{"formula": "amorphous As0.43Ge0.36Si0.12Te0.09", "xc": "ML-DFT-HSE06", "remark": "a learned potential made the glass", "estimated electronic band gap ignoring tail states [eV]": 1.54}
{"formula": "In1 Mg1 Na1 S5 Zn2", "sg": "No. 11", "xc": "ML-DFT-r2SCAN", "E_form [eV/atom]": -1.12}